Properties predicted by machine learning (not calculations):

ML-r2SCAN+rVV10 gives Al₀.₈₃Sc₀.₁₄Si₀.₀₃O₁.₅₁₅ glass (remark: a learned potential made the glass) a density of 3.2 g/cm³.
ML-r2SCAN+rVV10 predicts that amorphous Al88Hf7Ta5 oxide (remark: a learned potential made the glass) has a density of 4.2 g/cm³.
ML-r2SCAN+rVV10 gives AlMgBOxNy glass (Al:Mg:B = 46:42:12, O:N = 92:8) (remark: a learned potential made the glass) a density of 2.9 g/cm³.
ML-r2SCAN+rVV10 gives amorphous Ge27S28Se30Te15 (remark: a learned potential made the glass) a density of 3.9 g/cm³.
ML-r2SCAN+rVV10 gives amorphous Y65Zr21Al14 oxide (remark: a learned potential made the glass) a density of 5.0 g/cm³.
ML-r2SCAN+rVV10 predicts that Si₀.₄₂Mg₀.₃Ta₀.₂₃Sr₀.₀₅O₁.₇₆₅ glass (remark: a learned potential made the glass) has a density of 4.3 g/cm³.
ML-r2SCAN+rVV10 gives Zr₀.₇₁Nb₀.₂₉O₂.₁₄₅ glass (remark: a learned potential made the glass) a density of 5.3 g/cm³.
ML-r2SCAN+rVV10 predicts that amorphous Sn36Fe32Mg32 oxide (remark: a learned potential made the glass) has a density of 5.3 g/cm³.
ML-DFT-r2SCAN predicts that amorphous Mn62Zr25Ge13 (remark: a learned potential made the glass) has a density of 6.4 g/cm³.
ML-r2SCAN+rVV10 gives Sb₀.₆₅Se₀.₃₅ glass (remark: a learned potential made the glass) a density of 5.7 g/cm³.
ML-DFT-r2SCAN predicts that Fe₀.₈₅Co₀.₁Zr₀.₀₅ glass (remark: a learned potential made the glass) has a density of 7.7 g/cm³.
ML-r2SCAN+rVV10 gives Si₀.₅Hf₀.₂₆Al₀.₁₈Ba₀.₀₆O₁.₈₅ glass (remark: a learned potential made the glass) a density of 4.4 g/cm³.
ML-r2SCAN+rVV10 predicts that amorphous Ge49In17Te34 (remark: a learned potential made the glass) has a density of 5.7 g/cm³.
ML-r2SCAN+rVV10 predicts that amorphous As58Hf22Si10Zr10 oxide (remark: a learned potential made the glass) has a density of 4.9 g/cm³.
ML-r2SCAN+rVV10 gives BWOxNy glass (B:W = 55:45, O:N = 56:44) (remark: a learned potential made the glass) a density of 5.6 g/cm³.
ML-DFT-r2SCAN predicts that Zr₀.₆₃Ca₀.₃₇ glass (remark: a learned potential made the glass) has a density of 4.0 g/cm³.
ML-r2SCAN+rVV10 predicts that amorphous Ge54Si37Sr9 oxide (remark: a learned potential made the glass) has a density of 3.4 g/cm³.
ML-r2SCAN+rVV10 predicts that amorphous Al53O47 oxynitride with 49% N (remark: a learned potential made the glass) has a density of 3.5 g/cm³.
ML-r2SCAN+rVV10 gives Ti₀.₆₃Bi₀.₂₅W₀.₁₂O₁.₉₉₅ glass (remark: a learned potential made the glass) a density of 5.8 g/cm³.
ML-r2SCAN+rVV10 predicts that SiGaOxNy glass (Si:Ga = 89:11, O:N = 53:47) (remark: a learned potential made the glass) has a density of 2.9 g/cm³.
ML-DFT-r2SCAN gives Ni₀.₅₈Ir₀.₁₈Si₀.₀₄N₀.₂ glass (remark: a learned potential made the glass) a density of 10.9 g/cm³.
ML-r2SCAN+rVV10 gives Si₀.₈₁Al₀.₁₃La₀.₀₆O₁.₉₀₅ glass (remark: a learned potential made the glass) a density of 2.6 g/cm³.
ML-r2SCAN+rVV10 predicts that amorphous Al60Ge20Fe20 oxide (remark: a learned potential made the glass) has a density of 3.9 g/cm³.
ML-r2SCAN+rVV10 predicts that Ti₀.₄₅Nb₀.₂₉Ge₀.₂₆O₂.₁₄₅ glass (remark: a learned potential made the glass) has a density of 4.1 g/cm³.